Output of a DFT surrogate for materials that may not exist

When Bi3SbP2Ir6Se6 (P21) is calculated with ML-r2SCAN+rVV10, the mean lattice thermal conductivity with one isotope of each element at 300 K by the Boltzmann equation in r2SCAN is 11.2 W/(m K).
We ran ML-r2SCAN+U on Cu8Zn3BeF24 (P-1) (temperature: 300 K) and found that its isotopically pure lattice thermal conductivity is 1.86 W/(m K).
When TiPbO4 (Cmmm) (temperature: 300) is calculated with ML-r2SCAN+rVV10, the mean lattice thermal conductivity with one isotope of each element at 300 K by the Boltzmann equation in r2SCAN is 10.2 W/(m K).
We ran ML-r2SCAN+U on ordered CoIn0.5Al0.5O3 (P-1) (temperature: 300 K) and found that its isotopically pure lattice thermal conductivity is 20.4 W/(m K).
When FeLi4La4BaO13 (P4/m) (temperature: 300 K) is calculated with ML-r2SCAN+U, the isotopically pure lattice thermal conductivity is 2.20 W/(m K).
When Be2CON2 (Cmc21) is calculated with ML-r2SCAN, the mean lattice thermal conductivity with one isotope of each element at 300 K by the Boltzmann equation in r2SCAN is 83 W/(m K).
We ran ML-r2SCAN on Zn3CdSe4 (I-42m) (at 300 K) and found that its isotopically pure lattice thermal conductivity is 8.4 W/(m K).
We ran ML-r2SCAN on YRbO2 (R-3m) and found that its mean lattice thermal conductivity with one isotope of each element at 300 K by the Boltzmann equation in r2SCAN is 8.0 W/(m K).